# Properties predicted by machine learning for possibly hypothetical materials

With ML-r2SCAN, we obtain for MgGa4Sn (C2/m) a shear modulus of 12 GPa.